Q: What does ML-DFT-r2SCAN give for Y3IrIn3Si2 (space group P-62m)?
A: The electronic DOS at the Fermi energy is 0.228 per eV per atom.

Task: estimate the ML-DFT-r2SCAN result for Zr5Os3C (space group P4/mmm).
Answer: wavelength at the reflectance minimum 470 nm

Q: What does ML-r2SCAN+U give for Ca3MnTi2O9 (space group P63mc) (at 300 K)?
A: The phonon frequency at which cumulative κ_lat reaches 90% of the total is 366 cm^-1.

Task: estimate the ML-DFT-r2SCAN result for Mg2Pt3CuSi4 (space group P-4m2).
Answer: lowest-energy plasmon 18.8 eV

Task: estimate the ML-DFT-r2SCAN result for BaIr5B3 (space group C2).
Answer: 400–700 nm absorption cross section per volume of a sphere in water in the small-particle limit 13.7 μm²/μm³

Task: estimate the ML-DFT-r2SCAN result for CaHfIr2 (space group P4/mmm).
Answer: resistivity scaling figure of merit ρλ for the best axis 11.6 ×10⁻¹⁶ Ω m²

Task: estimate the ML-DFT-r2SCAN result for LaHfCoPd (space group I-4).
Answer: plasma frequency along the direction where it is highest 3.07 eV

Q: What does ML-DFT-r2SCAN give for Ti2Co3Mg (space group P-3m1)?
A: The bulk modulus is 132 GPa.